Estimates, from a fitted model

# ML-estimated lattice constant c [Å]; ML-estimated thermal conductivity [W m⁻¹ K⁻¹]
Ca₂Zn₁₇ (R-3m): 13.34 34.5
Cs₃RuO₄ (P4₁22): 9.41 1.05
SrS₉Ni (P6₃/mmc): 9.76 1.62
Ba2CdB2Se6 (R-3m): 15.70 0.78
Rb3NaMnCl6 (R-3c): 14.85 0.83
Mg1.67Ir0.33Ge (P-62m): 5.97 9.8
MnH4O2 (I41/acd): 10.02 2.71
Rb₂SrMo₂O₈ (R-3m): 16.33 1.51
Ba₃Nd₂Br₂O₅ (I4/mmm): 22.97 1.56
BaPt₂O₆ (P4₂/mnm): 5.32 7.5
C24SeCl20 (P-421c): 8.89 2.39
Hf₂Al₄C₅ (R-3m): 32.11 16.2
Sr₂GdNbO₆ (I4/m): 8.95 2.41
Sm2Fe13.12Co3.88 (R-3m): 11.93 14.4
Pt₅BiP (P4/mmm): 8.09 10.9
CsTi₃Si₂P₅.₇₆As₀.₂₄O₂₅ (P-31c): 12.86 2.56